BaGd2Ta2O9 [Cmc21] | ML-r2SCAN | formation energy from the elements: -3.46 eV per atom
orthorhombic Ga2Co2Pd2RhAu [Pmmm] | ML-r2SCAN | formation energy from the elements: -0.26 eV per atom
Ba6IrSe2I3 [C2/m] | ML-r2SCAN+rVV10 | formation energy from the elements: -1.67 eV per atom
monoclinic Cu4Bi3 [C2] | ML-vdW-DF3-opt2 | formation energy from the elements: 0.11 eV per atom
orthorhombic Pb8Sn7IrTe16 [Cmc2_1] | ML-r2SCAN+rVV10 | formation energy from the elements: -0.30 eV per atom
monoclinic SbIn15Se16 [Cm] | ML-r2SCAN+D4 | formation energy from the elements: -0.61 eV per atom
tetragonal Mg2AlVN4 [I-4] | ML-r2SCAN+rVV10 | formation energy from the elements: -1.27 eV per atom
Ac2Ir3O9 [Cmcm] | ML-SCAN | formation energy from the elements: -1.91 eV per atom